Estimates, from a fitted model

# ML-estimated formation energy [eV/atom]; ML-estimated Debye characteristic temperature [K]; ML-estimated polycrystalline bulk modulus [GPa]; ML-estimated atomic volume [Å³]; ML-estimated thermal conductivity [W m⁻¹ K⁻¹]
Br₂H₂MgO is -1.49 241 20.9 17.50 1.5
EuBr₃ is -2.03 149 23.8 30.1 1.1
ZrB is -0.84 601 175 13.51 41
K₃GeF₇ is -2.97 290 31.1 15.53 1.2
Ni3N2 is 0.03 458 202 9.22 29
FeIn2 is 0.03 261 82 18.82 8
HoNb is 0.00 203 80 23.6 20
EuICl is -2.38 169 33.2 30.3 0.9
CoBi is 0.10 244 107 18.64 16
HfAl₁.₀₇Zn₁.₉₃ is -0.41 375 110 16.40 52
BeRuBr₅ is -0.73 143 11.3 27.6 1.3
TiH₂O₃ is -2.13 537 60 9.13 3.0
CuMgBr₄ is -1.11 160 15.7 26.4 1.3
Zr₀.₉₅Os₀.₀₅Cl₂.₈₇ is -1.98 198 17.1 27.4 1.6
CdGe6N10C2 is -0.03 424 90 13.97 7.7
CdP is -0.17 257 66 21.5 2.3
B₂Au₅F₂₁ is -1.56 162 15.5 14.36 1.4
Be₂Mn is -0.23 773 146 9.04 31
MnI is -0.51 151 21.9 29.2 1.7
ErIO is -2.99 201 41.5 23.4 3.1
Ag₃Se₂ is -0.11 161 58 21.6 0.38
Ba₂Sn is -0.68 144 21.6 43.5 0.70
Mg3Fe7Si3O18 is -2.38 576 150 10.44 4.9
Ca3H8 is -0.51 583 44.8 10.99 6.8
Ag₃Ga is -0.05 208 97 16.58 100
Cs₂PdBr₄ is -1.44 110 10.6 41.8 0.79
ZrGe is -0.92 416 130 18.64 16
O₁₅P₂ is -0.59 244 9.8 15.26 3.3
Fe2Si2PbO8 is -2.28 424 89 12.65 3.0
LaCu is -0.15 170 47.5 24.4 20
Cs₃KGe₃I₁₀ is -0.99 120 12.3 43.7 0.35
Au₂Al is -0.34 211 137 16.11 37